Rough figures, taken from calculations and perturbed at random

{"formula": "hexagonal La2O3", "sg": "P-3m1", "case": "H_i interstitial beside substitutional Sr on the La sublattice", "xc": "approximate HSE06", "binding energy for Sr_La(-1) + H_i(-1) → Sr_La–H_i(-2) [eV]": -0.06}
{"formula": "monoclinic ZrO2", "sg": "P21/c", "case": "Ti substituting for Zr beside substitutional La on the Zr sublattice", "xc": "approximate HSE06", "remark": "the host may rearrange around La_Zr–Ti_Zr(+2); the host may rearrange around La_Zr(+1)", "association energy for La_Zr(+1) + Ti_Zr(+1) → La_Zr–Ti_Zr(+2) [eV]": 0.59}
{"formula": "monoclinic HfO2", "case": "S-on-O substitution in the first coordination shell of one Li atom in an interstitial position", "xc": "approximate HSE06", "remark": "a level of S_O–Li_i may be missing", "binding energy (attraction positive) for S_O(0) + Li_i(+1) → S_O–Li_i(+1) [eV]": -0.03}
{"formula": "2H-AlN", "case": "Sc substituting for Al adjacent to one H atom in an interstitial position", "xc": "approximate HSE06", "charge-neutral pair binding energy [eV]": 0.65}
{"formula": "Si-I", "case": "Au on Si's site next to interstitial Na", "xc": "approximate HSE06", "binding energy of the pair in charge state +1 [eV]": 0.25}
{"formula": "beta-Si3N4", "case": "nearest-neighbor pair of a H atom at an interstitial site and a vacant N site", "xc": "approximate HSE06", "binding energy of the -3 complex [eV]": 0.3}
{"formula": "wurtzite GaN", "case": "Li on Ga's site next to interstitial F", "xc": "approximate HSE06", "remark": "Li_Ga–F_i can rearrange into a lower defect; F_i can rearrange into a lower defect", "binding energy (positive if they attract) (Li_Ga(-2) + F_i(-1) → Li_Ga–F_i(-3)) [eV]": -0.68}
{"formula": "zinc-blende GaP", "case": "1NN complex of a single Mg atom replacing Ga with Zn on the Ga sublattice", "xc": "approximate HSE06", "binding energy of the complex formed via Mg_Ga(-1) + Zn_Ga(-1) + h⁺ → Mg_Ga–Zn_Ga(-1) [eV]": 0.26}
{"formula": "α-quartz SiO2", "sg": "P3221", "case": "Al on Si's site next to interstitial Li", "xc": "approximate HSE06", "binding energy (Fermi level at the valence band's top) [eV]": 0.01}
{"formula": "β-Ga2O3", "case": "Li_Ga substitutional defect as a nearest neighbour of Ti at a site normally held by Ga", "xc": "approximate HSE06", "reaction energy gain for Li_Ga(-2) + Ti_Ga(+1) → Li_Ga–Ti_Ga(-1) [eV]": 1.14}
{"formula": "2H-MoS2", "sg": "P63/mmc", "case": "Ti on Mo's site next to a vacancy of S", "xc": "approximate HSE06", "binding energy associated with Ti_Mo(0) + v_S(0) → Ti_Mo–v_S(0) [eV]": 0.81}
{"formula": "4H-SiC", "sg": "P63mc", "case": "Ga-on-Si substitution directly beside Ga on the Si sublattice", "xc": "approximate HSE06", "reaction energy gain for Ga_Si(-1) + Ga_Si(-1) → Ga_Si–Ga_Si(-2) [eV]": -0.67}
{"formula": "α-Al2O3", "case": "Ga substituting for Al next to Ge replacing an Al atom", "xc": "approximate HSE06", "defect-pair binding energy for Ga_Al(0) + Ge_Al(+1) → Ga_Al–Ge_Al(+1) [eV]": 0.07}
{"formula": "bixbyite Y2O3", "case": "nearest-neighbor pair of a vacant Y site and a Hf_Y substitution", "xc": "approximate HSE06", "remark": "the host may rearrange around Hf_Y–v_Y(+2); the host may rearrange around v_Y(+1)", "binding energy (positive if they attract) (Hf_Y(+1) + v_Y(+1) → Hf_Y–v_Y(+2)) [eV]": 0.18}
{"formula": "zinc-blende GaAs", "sg": "F-43m", "case": "N on As's site next to Sn on Ga's site", "xc": "approximate HSE06", "complex binding energy for total charge -1 [eV]": 0.51}
{"formula": "rutile TiO2", "sg": "P42/mnm", "case": "Ga_Ti-Nb_Ti pair", "xc": "approximate HSE06", "remark": "sensitive to the host's soft mode", "binding energy for all-neutral constituents [eV]": 2.49}
{"formula": "cubic BAs", "sg": "F-43m", "case": "nearest-neighbour pair of the Si-on-B substitution and one Si atom in place of a host B atom", "xc": "approximate HSE06", "neutral complex dissociation energy [eV]": 0.35}
{"formula": "HfSiO4", "sg": "I41/amd", "case": "1NN complex of the P_Si substitutional defect with B at a site normally held by Si", "xc": "approximate HSE06", "binding energy (positive if they attract) (Fermi level at the valence band's top) [eV]": -0.17}
{"formula": "HfZrO4", "sg": "Pc", "case": "Mg occupying one Hf site paired with the Ta-on-Hf substitution at nearest-neighbour distance, an ordered alloy", "xc": "approximate HSE06", "binding energy (positive if they attract) (Fermi level at mid-gap) [eV]": 0.34}
{"formula": "2H-WS2", "case": "single Nb atom replacing W with the O-on-S substitution as its nearest neighbour", "xc": "approximate HSE06", "energy gain upon Nb_W(-1) + O_S(0) → Nb_W–O_S(-1) [eV]": 0.05}
{"formula": "alpha-Ge", "case": "P at a Ge site next to a F interstitial", "xc": "approximate HSE06", "neutral complex dissociation energy [eV]": 1.47}
{"formula": "In0.5Ga0.5As, with In and Ga in alternate (001) planes (the real alloy is mostly random)", "case": "first-neighbour pair formed by Be on the Ga sublattice and a vacancy on the In sublattice", "xc": "approximate HSE06", "remark": "Be_Ga–v_In(0) can rearrange into a lower defect; the host may rearrange around Be_Ga–v_In(0); Be_Ga–v_In can rearrange into a lower defect; v_In can rearrange into a lower defect", "binding energy for Be_Ga(-1) + v_In(0) + h⁺ → Be_Ga–v_In(0) [eV]": 0.65}
{"formula": "zinc-blende SiGe", "sg": "F-43m", "case": "B-on-Ge substitution paired with a vacancy left by a missing Ge atom at nearest-neighbour distance, an ordered alloy", "xc": "approximate HSE06", "remark": "B_Ge–v_Ge(-2) can rearrange into a lower defect; v_Ge(-1) can rearrange into a lower defect", "binding energy (attraction positive) for B_Ge(-1) + v_Ge(-1) → B_Ge–v_Ge(-2) [eV]": -0.26}
{"formula": "rutile SnO2", "sg": "P42/mnm", "case": "1NN complex of substitutional Nb on the Sn site with the O vacancy", "xc": "approximate HSE06", "charge-neutral pair binding energy [eV]": -0.28}
{"formula": "GaSb-I", "case": "Ga monovacancy as a nearest neighbour of the Be_Ga substitutional defect", "xc": "approximate HSE06", "binding energy (attraction positive) for Be_Ga(-1) + v_Ga(-2) → Be_Ga–v_Ga(-3) [eV]": -0.38}
{"formula": "bixbyite In2O3", "sg": "Ia-3", "case": "Ga on In's site next to Zn on In's site", "xc": "approximate HSE06", "binding energy evaluated at the conduction band's bottom [eV]": 0.22}
{"formula": "bulk hexagonal BN", "case": "nearest-neighbour pair of a single C atom replacing N and substitutional Be on the B site", "xc": "approximate HSE06", "fixed-charge binding energy (q = +1) [eV]": 0.66}
{"formula": "wurtzite BeO", "sg": "P63mc", "case": "1NN complex of a single F atom replacing O with Li substituting for Be", "xc": "approximate HSE06", "binding energy (positive if they attract) (between neutral defects) [eV]": 8.11}
{"formula": "litharge-type SnO", "case": "complex of substitutional indium on the tin sublattice and the oxygen vacancy", "xc": "approximate HSE06", "complex binding energy, In_Sn(-1) + v_O(+2) → In_Sn–v_O(+1) [eV]": 0.74}